Values estimated by a neural network for possibly hypothetical materials:

Compound; Functional; Remark; Electron barrier [eV]
gold (111) (Fm-3m) on a CaZn2As2 (10-11) (P-3m1) substrate; ML-r2SCAN+rVV10 with HSE06 band edges; this method failed a lab check; 1.05
tantalum dioxide (100) (P4_2/mnm) on a calcium orthogermanate (010) (Pnma) substrate; ML-r2SCAN+rVV10 with HSE06 band edges; this method failed a lab check; 0.77
Fm-3m Au(111) on R-3m B6O(0001); ML-r2SCAN+rVV10 with HSE06 band edges; this method failed a lab check; 0.60
Fm-3m Ag(111) on R-3m NaYS2(0001); ML-r2SCAN+rVV10 with HSE06 band edges; this method failed a lab check; 2.22
C2/m Ni3Sn4(100) on R-3m B(11-20); ML-r2SCAN+rVV10 with HSE06 band edges; this method failed a lab check; 1.96
zinc (0001) (P6_3/mmc) on a barium sulfide (100) (Fm-3m) substrate; ML-r2SCAN+rVV10 with HSE06 band edges; this method failed a lab check; 0.79
sodium (110) (Im-3m) on a bismuth oxyfluoride (001) (P4/nmm) substrate; ML-r2SCAN+rVV10 with HSE06 band edges; this method failed a lab check; 0.04
VNi3 (001) (I4/mmm) on a selenium (10-10) (P3_121) substrate; ML-r2SCAN+rVV10 with HSE06 band edges; this method failed a lab check; 1.05
lanthanum monosulfide (100) (Fm-3m) on a tungsten trioxide (001) (P4/nmm) substrate; ML-r2SCAN+rVV10 with HSE06 band edges; this method failed a lab check; -0.88
nickel arsenide (10-10) (P6_3/mmc) on a BaMg2P2 (10-11) (P-3m1) substrate; ML-r2SCAN+rVV10 with HSE06 band edges; this method failed a lab check; 0.88
titanium diselenide (0001) (P-3m1) on a silver(III) oxide (010) (Fdd2) substrate; ML-r2SCAN+rVV10 with HSE06 band edges; this method failed a lab check; 0.37
Pd4Se (100) (P-42_1c) on a bismuth oxyselenide (112) (I4/mmm) substrate; ML-r2SCAN+rVV10 with HSE06 band edges; this method failed a lab check; -0.11
Fm-3m PtIn2(110) on Pnma CaTiO3(100); ML-r2SCAN+rVV10 with HSE06 band edges; this method failed a lab check; 0.32
gold (111) (Fm-3m) on a lanthanum phosphide (100) (Fm-3m) substrate; ML-r2SCAN+rVV10 with HSE06 band edges; this method failed a lab check; -0.35
P42/mnm MoO2(100) on Pmc21 AlGaN2(010) [wurtzite (10-10)]; ML-r2SCAN+rVV10 with HSE06 band edges; this method failed a lab check; 2.46
TbHg (100) (Pm-3m) on a magnesium fluoride (100) (P4_2/mnm) substrate; ML-r2SCAN+rVV10 with HSE06 band edges; "this method failed a lab check; 4f levels left out"; 1.73
Pm-3m PrCd(100) on F-43m ThNiSn(100); ML-r2SCAN+rVV10 with HSE06 band edges; "this method failed a lab check; 4f levels left out"; -0.08
Fm-3m Cu(110) on R-3m RbLaO2(10-14); ML-r2SCAN+rVV10 with HSE06 band edges; this method failed a lab check; 1.66
indium (001) (I4/mmm) on a potassium cuprate(III) (110) (Cmcm) substrate; ML-r2SCAN+rVV10 with HSE06 band edges; this method failed a lab check; 0.38
niobium disilicide (0001) (P6_222) on a scandium nitride (100) (Fm-3m) substrate; ML-r2SCAN+rVV10 with HSE06 band edges; this method failed a lab check; -0.04
PtAl (100) (P2_13) on an aluminum nitride (10-10) (P6_3mc) substrate; ML-r2SCAN+rVV10 with HSE06 band edges; this method failed a lab check; 3.05
Fm-3m Co2MnSn(111) on R-3m MgAl2Se4(0001); ML-r2SCAN+rVV10 with HSE06 band edges; this method failed a lab check; 0.13
ScNi2 (100) (Fd-3m) on a calcium fluoride (110) (Fm-3m) substrate; ML-r2SCAN+rVV10 with HSE06 band edges; this method failed a lab check; 2.15
Pm-3m AuZn(110) on P-3m1 MgI2(0001); ML-r2SCAN+rVV10 with HSE06 band edges; this method failed a lab check; 1.75
Fm-3m ThP(100) on F-43m AlSb(110); ML-r2SCAN+rVV10 with HSE06 band edges; this method failed a lab check; 0.96
niobium diselenide (0001) (P6_3/mmc) on a tin selenide (100) (Pnma) substrate; ML-r2SCAN+rVV10 with HSE06 band edges; this method failed a lab check; 1.00
niobium arsenide (101) (I4_1md) on a SrCaGe (100) (Pnma) substrate; ML-r2SCAN+rVV10 with HSE06 band edges; this method failed a lab check; 0.40
titanium disilicide (010) (Cmcm) on a magnesium sulfide (100) (Fm-3m) substrate; ML-r2SCAN+rVV10 with HSE06 band edges; this method failed a lab check; 0.85
P6/mmm YSi2(10-11) on R-3 ZnTiO3(10-14); ML-r2SCAN+rVV10 with HSE06 band edges; this method failed a lab check; 0.86
molybdenum dioxide (101) (P4_2/mnm) on a gallium oxide (0001) (R-3c) substrate; ML-r2SCAN+rVV10 with HSE06 band edges; this method failed a lab check; 0.80
platinum (100) (Fm-3m) on a calcium fluoride (110) (Fm-3m) substrate; ML-r2SCAN+rVV10 with HSE06 band edges; this method failed a lab check; 4.73
titanium diantimonide (110) (I4/mcm) on a barium calcium tungstate (110) (I4/m) substrate; ML-r2SCAN+rVV10 with HSE06 band edges; this method failed a lab check; 0.49